Compound	Functional	Remark	Estimated E_Tauc [eV]
Al0.86Ba0.14OxNy glass (N/(N+O) = 0.21)	ML-r2SCAN with HSE06's shift	a learned potential made the glass; this method failed a lab check	4.6